Surrogate-model predictions

| Crystal | Method | Remark | Result |
|---|---|---|---|
| Pnnm osmium diphosphide (101)/Fm-3m lanthanum nitride (100) stack | ML-estimated r2SCAN+rVV10 | - | separation work 1.7 J/m2 |
| Im-3m chromium(110)/P4/nmm lanthanum oxybromide (001) stack | ML-estimated r2SCAN+rVV10 | this method failed a lab check: work of separation | separation work 0.6 J/m2 |
| Cmcm ZrGe2(021) on I4/mmm Y2BiO2(101) | ML-estimated r2SCAN+rVV10 | - | separation work 1.1 J/m2 |
| Im-3m chromium(100)/Pnma nickel monosilicide (111) stack | ML-estimated r2SCAN+rVV10 | - | separation work 3.8 J/m2 |
| P4mm barium titanate (100)/Pm-3m cesium auride (110) stack | ML-estimated r2SCAN+rVV10 | - | separation work 0.8 J/m2 |
| P-6m2 molybdenum phosphide (10-11)/P-31c Ti3O(10-11) stack | ML-estimated r2SCAN+rVV10 | - | separation work 4.2 J/m2 |
| Immm V3B4(001)/P4/mmm MnIr(110) stack | ML-estimated r2SCAN+rVV10 | - | separation work 4.8 J/m2 |
| Cmcm LaRh(001)/P31c silicon nitride (10-10) stack | ML-estimated r2SCAN+rVV10 | this method failed a lab check: work of separation | separation work 2.8 J/m2 |
| Fm-3m nickel(110)/P6_3/mmc cobalt(0001) stack | ML-estimated r2SCAN+rVV10 | - | separation work 3.9 J/m2 |
| I4/mmm Pt2Si(101) on P63/mmc Tb(10-11) | ML-estimated r2SCAN+rVV10 | - | separation work 3.7 J/m2 |
| Fd-3m YIr2(100) on Fm-3m Au(110) | ML-estimated r2SCAN+rVV10 | - | separation work 3.5 J/m2 |
| Cmcm Y3Ge4(001)/P6_3/mmc hafnium(10-10) stack | ML-estimated r2SCAN+rVV10 | - | separation work 2.8 J/m2 |
| Fm-3m neodymium monoselenide (100)/I4/mmm indium(110) stack | ML-estimated r2SCAN+rVV10 | - | separation work 1 J/m2 |
| strontium(111)/C49-structured titanium disilicide (111) interface | ML-estimated r2SCAN+rVV10 | this method has passed no lab check, and failed one on pairs that react | ideal work of separation (W_sep) 1.7 J/m2 |
| Sc(0001) on B-ended TaB2(0001) (aluminium diboride structure) | ML-estimated r2SCAN+rVV10 | this method has passed no lab check, and failed one on pairs that react | ideal work of separation (W_sep) 5.3 J/m2 |
| P-3m1 silicon ditelluride (0001)/Cmcm vanadium monoboride (010) stack | ML-estimated r2SCAN+rVV10 | - | separation work 3.1 J/m2 |
| I4/mmm Y2BiO2(101)/P6_3/mcm Zr5Si3(0001) stack | ML-estimated r2SCAN+rVV10 | - | separation work 2.3 J/m2 |
| molybdenum(110)/vanadium carbide (110) interface | ML-estimated r2SCAN+rVV10 | this method has passed no lab check, and failed one on pairs that react | ideal work of separation (W_sep) 5.4 J/m2 |
| P4/nmm LiOH(001) on R-3c LaAlO3(11-20) | ML-estimated r2SCAN+rVV10 | - | separation work 0.6 J/m2 |
| Cmcm CaAg(111) on C2/m CoGe(100) | ML-estimated r2SCAN+rVV10 | - | separation work 2.4 J/m2 |
| P6_3/mmc gallium selenide (0001)/P-62m CaAgAs(10-10) stack | ML-estimated r2SCAN+rVV10 | - | separation work 0.4 J/m2 |
| P4/nmm InBi(102) on P63/mmc Hf(0001) | ML-estimated r2SCAN+rVV10 | - | separation work 2.1 J/m2 |
| Fm-3m barium sulfide (100)/Pm-3m rubidium calcium fluoride (100) stack | ML-estimated r2SCAN+rVV10 | - | separation work 1 J/m2 |
| Ni(001) on B2O3(01−11) (trigonal boria structure) | ML-estimated r2SCAN+rVV10 | this method failed a lab check: a work of adhesion's change between two substrates | ideal work of separation (W_sep) 0.6 J/m2 |